Surrogate-model predictions

IGZO (P2/m, #10), pair made of a Cr interstitial defect and a substitutional Re impurity at the Zn site, ordered alloy phase / ML-estimated DFT-HSE06 / association energy (> 0 is attractive) for (Re_{Zn}–Crᵢ)•••••• from Re_{Zn}••• + Crᵢ••• -2.13 eV
wurtzite gallium nitride (P6₃mc, #186), pair made of a substitutional Zr impurity at the Ga site and a substitutional Re impurity at the Ga site / estimated DFT-HSE06 (remark: shallow levels aren't counted) / transition level ε(3+/2+) measured from the VBM 1.1 eV
carbon (Fd-3m, #227), pair made of a substitutional Ga atom and a substitutional B atom / ML-predicted DFT-HSE06 / association energy (> 0 is attractive) for neutral defects 2.39 eV
zircon (ZrSiO₄), pair made of a substitutional Sr impurity at the Zr site and a substitutional Hf impurity at the Zr site / ML-estimated DFT-HSE06 / association energy (> 0 is attractive) for (Hf_{Zr}–Sr_{Zr})• from Hf_{Zr}× + Sr_{Zr}• 0.08 eV
4H-silicon carbide (P6₃mc, #186), pair made of a substitutional Te impurity at the C site and a substitutional B impurity at the C site / surrogate DFT-HSE06 / association energy (> 0 is attractive) for EF at the VBM 0.45 eV
monoclinic hafnium oxide (P2₁/c, #14), pair made of a substitutional La impurity at the Hf site and a substitutional In impurity at the Hf site / estimated DFT-HSE06 (remark: shallow levels aren't counted) / transition level ε(+/0) measured from the VBM 0.35 eV
hafnium silicate (I4₁/amd, #141), pair made of a substitutional Al impurity at the Si site and a substitutional Al impurity at the Hf site / ML-DFT-HSE06 (remark: shallow levels aren't counted) / transition level ε(0/-) measured down from the CBM 5.99 eV
magnesium oxide (Fm-3m, #225), pair made of a substitutional Cd impurity at the Mg site and a substitutional Al impurity at the Mg site / ML-DFT-HSE06 / association energy (> 0 is attractive) for EF at midgap 0.05 eV
alpha-Al2O3 (R-3c), Ag on Al's site next to F on O's site / ML-DFT-HSE06 (remark: shallow levels aren't counted) / transition level ε(-/3-) measured down from the CBM 0.28 eV
m-zirconia, pair made of a Li interstitial defect and a substitutional Ga impurity at the Zr site / estimated DFT-HSE06 (remark: shallow levels aren't counted) / transition level ε(0/2-) measured from the VBM 5.13 eV
zinc-blende cadmium telluride (F-43m, #216), pair made of a Te vacancy and a substitutional N impurity at the Te site / ML-estimated DFT-HSE06 / association energy (> 0 is attractive) for EF at the VBM 0.67 eV
rutile tin dioxide, pair made of a C interstitial defect and a substitutional W impurity at the Sn site / estimated DFT-HSE06 (remark: shallow levels aren't counted) / transition level ε(+/0) measured from the VBM 2.55 eV
sinoite (disilicon dinitride oxide), pair made of an O vacancy and a substitutional Ga impurity at the O site / ML-predicted DFT-HSE06 / association energy (> 0 is attractive) for neutral defects 0.98 eV
wurtzite ZnO (P63mc), Ba on Zn's site next to a vacancy of O / estimated DFT-HSE06 / association energy (> 0 is attractive) for neutral defects 0.57 eV
rutile GeO2 (P42/mnm), Ni on Ge's site next to W on Ge's site / ML-estimated DFT-HSE06 / association energy (> 0 is attractive) for neutral defects 4.81 eV
2H-tungsten disulfide (P6₃/mmc, #194), pair made of a S vacancy and a substitutional Ti impurity at the W site / estimated DFT-HSE06 / association energy (> 0 is attractive) for EF at midgap 0.22 eV
wurtzite aluminum nitride, pair made of a N vacancy and a substitutional W impurity at the Al site / estimated DFT-HSE06 (remark: shallow levels aren't counted) / transition level ε(+/0) measured from the VBM 3.37 eV
fluorite calcium fluoride, pair made of a substitutional W impurity at the Ca site and a substitutional Ba impurity at the Ca site / surrogate DFT-HSE06 / association energy (> 0 is attractive) for (Ba_{Ca}–W_{Ca})× from Ba_{Ca}× + W_{Ca}× 0.21 eV
fluorite ceria, pair made of a C interstitial defect and a substitutional Zn impurity at the Ce site / surrogate DFT-HSE06 / association energy (> 0 is attractive) for neutral defects 5.67 eV
zinc-blende Si₀.₅Ge₀.₅, pair made of an O interstitial defect and a substitutional Zn impurity at the Ge site, ordered alloy phase / ML-predicted DFT-HSE06 (remark: shallow levels aren't counted) / transition level ε(0/2-) measured from the VBM 0.09 eV
rhombohedral lanthanum aluminate (R-3c, #167), pair made of a La vacancy and a substitutional Y impurity at the Al site / ML-DFT-HSE06 (remark: shallow levels aren't counted) / transition level ε(-/3-) measured down from the CBM 4.28 eV
tetragonal strontium titanate, pair made of a H interstitial defect and a substitutional N impurity at the O site / surrogate DFT-HSE06 / association energy (> 0 is attractive) for (N_{O}–Hᵢ)•• from N_{O}• + Hᵢ• 0.45 eV
wurtzite beryllium oxide, migration of the Ta interstitial, charge state +2 / surrogate DFT-HSE06 / migration barrier 2.05 eV
AlAs (F-43m), Au migration by the interstitial mechanism, zinc-blende, charge +1 / estimated DFT-r2SCAN / migration barrier 0.44 eV